Approximate values from a learned model for known or invented materials (not first-principles results):

When amorphous Ti0.6In0.4O1.8 on GaN is calculated with ML-r2SCAN with hybrid band edges (remark: a learned potential made the glass; this method failed a lab check), the conduction band discontinuity ΔE<sub>c</sub> (positive if higher in Ti<sub>0.6</sub>In<sub>0.4</sub>O<sub>1.8</sub>) is 0.39 eV.
When GeSe monolayer supported on CuZn(110) is calculated with ML-r2SCAN+rVV10, the unrelaxed work of adhesion is 1.12 J/m².
We ran ML-r2SCAN meta-GGA on Si<sub>2</sub>O(BO<sub>3</sub>)<sub>2</sub> (space group Pnn2) and found that its ΔE<sub>f</sub> is -2.76 eV atom⁻¹.
When the (001) surface plane of La<sub>3</sub>GaP<sub>4</sub> (space group Pmc2<sub>1</sub>) is calculated with ML-r2SCAN+rVV10, the workfunction is 3.86 eV.
We ran ML-r2SCAN+rVV10 with HSE06 band edges on IrF<sub>3</sub>(01-12) with a HoMg(110) overlayer (remark: this method failed a lab check; 4f levels left out) and found that its barrier height Φ<sub>Bn</sub> is 2.15 eV.
When the (11-1) surface plane of In<sub>31</sub>TiTe<sub>16</sub>Se<sub>32</sub> (space group P1) is calculated with ML-r2SCAN+rVV10, the γ<sub>surf</sub> is 0.47 J/m².
We ran ML-r2SCAN meta-GGA on Ca<sub>5</sub>Ga<sub>2</sub>Sb (space group I4/mcm) and found that its plasma energy is 1.85 eV.
When TaN(110) (rock salt structure) covered by Pd(111) is calculated with ML-r2SCAN+rVV10 (remark: this method failed a lab check), the W<sub>sep</sub> is 4.41 J/m².
When Pb<sub>74</sub>C<sub>26</sub> glass (at.%, density 2.411 g/cm³) is calculated with ML-r2SCAN+rVV10 (remark: a learned potential made the glass), the Young's modulus E is 52.3 GPa.
When amorphous Sb30Ge18S52 is calculated with ML-r2SCAN+D3 (remark: a learned potential made the glass), the estimated electronic gap not counting tail states is 1.62 eV.
When TiWO<sub>2</sub>(AsO<sub>4</sub>)<sub>2</sub> (space group P2<sub>1</sub>) is calculated with ML-r2SCAN+U, the incompressibility is 51.8 GPa.
We ran ML-HSE06 hybrid DFT on Y<sub>4</sub>Ga<sub>4</sub>Co<sub>3</sub>P<sub>2</sub>Au (space group I23) and found that its estimated band gap is 0.00 eV.
When amorphous La37Ta31Y23Si9 oxide is calculated with ML-r2SCAN+rVV10 (remark: a learned potential made the glass), the energy of formation from the elements is -3.53 eV atom⁻¹.
When the (0001) surface plane of NaHgSb (space group P6<sub>3</sub>/mmc) is calculated with ML-r2SCAN meta-GGA, the workfunction is 2.56 eV.
We ran ML-r2SCAN with HSE06 band edges on Mo3Ga on CdZnTe2(001) (remark: this method failed a lab check) and found that its barrier height Φ<sub>Bn</sub> is 0.87 eV.
When chlorine dioxide (ClO<sub>2</sub>) (space group Pbca) is calculated with ML-r2SCAN+rVV10, the estimated band gap is 0.95 eV.
We ran ML-r2SCAN meta-GGA on the (010) surface plane of SrAu<sub>2</sub>Sb (space group Cmcm) and found that its workfunction is 4.01 eV.
When GdBiO<sub>3</sub> (space group I4cm) is calculated with ML-r2SCAN meta-GGA, the hole eff. mass is 1.79 m₀.
We ran ML-r2SCAN+rVV10 on bilayer PaOI<sub>2</sub> (remark: this method failed a lab check) and found that its work of separation W<sub>sep</sub> is 0.238 J/m².
When Mg<sub>2</sub>Pd<sub>8</sub>Pt<sub>3</sub> (space group P-1) is calculated with ML-r2SCAN meta-GGA, the shear modulus μ is 55 GPa.
We ran ML-r2SCAN, quasi-harmonic to first order on magnesium dimolybdate (MgMo<sub>2</sub>O<sub>7</sub>) (space group P-1) and found that its r²SCAN orientation-averaged coefficient of linear thermal expansion at 300 K is 12.6 ppm/K.
We ran ML-r2SCAN+rVV10 on AlAs(110) covered by KI(110) (remark: this method failed a lab check) and found that its W<sub>sep</sub> is 0.29 J/m².
We ran ML-HSE06 hybrid DFT on Cl on S's site in CdZn2S3 (space group Cc) (remark: further charges may be stable) and found that its (0/−) charge transition level above the VBM is 2.89 eV.
When the (010) surface plane of Na<sub>4</sub>SnO<sub>3</sub> (space group Cc) is calculated with ML-r2SCAN meta-GGA, the γ<sub>surf</sub> is 0.53 J/m².
When an oxygen self-interstitial in barium orthogermanate (Ba<sub>2</sub>GeO<sub>4</sub>) (space group P2<sub>1</sub>/c) is calculated with ML-r2SCAN with HSE06 band edges (remark: further charges may be stable), the (+/0) charge transition level above the VBM is 1.09 eV.
We ran ML-r2SCAN meta-GGA on the amorphous SiO<sub>2</sub>/HfO<sub>2</sub> interface modified by an oxide layer of 50 at.% Ce and 50 at.% Sn on a cation basis (remark: a learned potential made the glass; this method failed a lab check; the HfO2 is largely crystalline) and found that its threshold voltage shift is -0.310 V.
When TlGaO<sub>3</sub> (space group R-3) is calculated with ML-HSE06 hybrid DFT, the estimated band gap is 1.56 eV.
When the (100) surface plane of Ca<sub>2</sub>Zn<sub>12</sub>HgTe<sub>15</sub> (space group P-1) is calculated with ML-r2SCAN meta-GGA, the ionization potential is 5.38 eV.
We ran ML-r2SCAN meta-GGA on the (10-11) surface plane of yttrium fluorosulfide (YSF) (space group P6<sub>3</sub>/mmc) and found that its ionization potential is 6.25 eV.
When the (001) surface plane of HfSb<sub>3</sub>Mo<sub>2</sub>As<sub>3</sub>O<sub>23</sub> (space group P4/n) is calculated with ML-r2SCAN+rVV10, the ionization potential is 8.72 eV.
We ran an ML model of the study of adsorption in HSE06+D4 (starting from r2SCAN's structures) on the (001) surface plane of SrGa<sub>6</sub>Si<sub>2</sub> (space group P4/mmm) and found that its HSE06+D4 adsorption energy of hydrogen is 0.04 eV.
We ran ML-r2SCAN meta-GGA on NaLi<sub>2</sub>Eu<sub>3</sub>As<sub>6</sub>O<sub>21</sub> (space group P-1) and found that its hole eff. mass is 17.5 m₀.